Machine-learning estimates, not calculations

Calculations on Na on Ga's site next to interstitial Ga in wurtzite GaN with ML-estimated HSE06 yield an energy lowering upon pairing, Na_Ga(-1) + Ga_i(+3) → Na_Ga–Ga_i(+2) of 3.86 eV.

With surrogate HSE06, we obtain for the B_i-Fe_i pair in BN (F-43m) a defect-pair binding energy for B_i(-1) + Fe_i(0) → B_i–Fe_i(-1) of 3.23 eV.

Calculations on substitutional Na on the Zn sublattice beside a C_Zn substitution in sphalerite (ZnS) with surrogate HSE06 yield a reaction energy gain for C_Zn(-2) + Na_Zn(-1) → C_Zn–Na_Zn(-3) of -0.29 eV.

Calculations on Zn replacing a Sn atom beside substitutional La on the Sn sublattice in rutile SnO2 with surrogate HSE06 yield a binding energy (positive if they attract) (La_Sn(-1) + Zn_Sn(0) → La_Sn–Zn_Sn(-1)) of 1.03 eV.

With ML-HSE06, we obtain for an aluminum atom occupying a nitrogen site paired with manganese in place of one aluminum atom in wurtzite AlN a pair binding energy for a Fermi level at mid-gap of 2.93 eV.

Calculations on the Li_Ga-Na_i pair in β-Ga2O3 (C2/m) with ML-predicted HSE06 yield a neutral complex dissociation energy of 3.95 eV.

Calculations on the F_C-S_C complex in 4H-SiC with ML-predicted HSE06 yield a pair binding energy (F_C(0) + S_C(0) → F_C–S_C(0)) of 1.71 eV.

With ML-predicted HSE06, we obtain for P occupying one C site paired with one Nb atom in place of a host C atom at nearest-neighbour distance in cubic diamond (C) a binding energy (positive if they attract) (between neutral defects) of 1.15 eV.

With ML-predicted HSE06, we obtain for a complex of a Co interstitial and a Li interstitial in zinc-blende GaP (F-43m) a fixed-charge binding energy (q = +2) of -0.21 eV.

Calculations on a single Fe interstitial and the Fe_Al substitutional defect on neighbouring sites in rhombohedral LaAlO3 with estimated HSE06 yield a binding energy (positive if they attract) (Fe_Al(-1) + Fe_i(+1) → Fe_Al–Fe_i(0)) of 0.73 eV.

With surrogate HSE06, we obtain for an interstitial Mn atom directly beside Hf occupying one Cu site in cuprite Cu2O a complex binding energy with E_F at the conduction band's bottom of 0.86 eV.

With estimated HSE06, we obtain for a single F atom replacing O adjacent to Ti on the Si sublattice in zircon (ZrSiO4) a binding energy (positive if they attract) (F_O(-1) + Ti_Si(0) → F_O–Ti_Si(-1)) of 1.19 eV.

With surrogate HSE06, we obtain for Fe on Zn's site next to interstitial Cl in wurtzite ZnO a binding energy (attraction positive) for Fe_Zn(+1) + Cl_i(+1) → Fe_Zn–Cl_i(+2) of -0.41 eV.

With ML-estimated HSE06, we obtain for the Nb_Si-Li_i pair in α-quartz SiO2 (P3221) a binding energy for E_F pinned at the valence band's top of -0.93 eV.

Calculations on a nearest-neighbor pair of a ruthenium atom occupying a silicon site and fluorine substituting for silicon in c-Si with ML-predicted HSE06 yield a binding energy (positive if they attract) (F_Si(0) + Ru_Si(+1) → F_Si–Ru_Si(+1)) of 2.17 eV.

With surrogate HSE06, we obtain for a single C atom replacing Ga immediately neighbouring a single Zn atom replacing Ga in zinc-blende GaSb (F-43m) a binding energy of the 0 complex of 0.32 eV.

Calculations on Sn in place of one In atom beside Cl in place of one O atom in bixbyite In2O3 (Ia-3) with ML-HSE06 yield a binding energy (positive if they attract) (Fermi level at the conduction band's bottom) of -0.67 eV.

Calculations on titanium replacing a zirconium atom paired with a W_Zr substitution in monoclinic ZrO2 with estimated HSE06 yield a binding energy (positive if they attract) (Ti_Zr(0) + W_Zr(+2) → Ti_Zr–W_Zr(+2)) of 0.25 eV.

Calculations on F at an interstitial site adjacent to the C_O substitutional defect in fluorite CeO2 with ML-estimated HSE06 yield a binding energy of the complex formed via C_O(+2) + F_i(-1) → C_O–F_i(+1) of 1.27 eV.

With estimated HSE06, we obtain for an iodine atom occupying a germanium site next to interstitial hydrogen in germanium a Fermi-level-dependent binding energy at the conduction band's bottom of 1.26 eV.

Calculations on Se at a N site beside Mg in place of one Si atom in β-Si3N4 with surrogate HSE06 yield a E_B (neutral) of 5.7 eV.

Calculations on Fe on the Zr site paired with an I_O substitution in HfZrO4 (Pc) (an ordered alloy) with ML-predicted HSE06 yield a binding energy (attraction positive) for Fe_Zr(+1) + I_O(+5) + h⁺ → Fe_Zr–I_O(+7) of 0.97 eV.

Calculations on the Fe_i-Ni_i complex in bulk 2H-WS2 with ML-estimated HSE06 yield a reaction energy gain for Fe_i(+1) + Ni_i(+1) → Fe_i–Ni_i(+2) of -0.13 eV.

With ML-HSE06, we obtain for the Ta_Mo-Ti_Mo pair in 2H-MoS2 a binding energy (positive if they attract) (Ta_Mo(-1) + Ti_Mo(-2) → Ta_Mo–Ti_Mo(-3)) of -1.01 eV.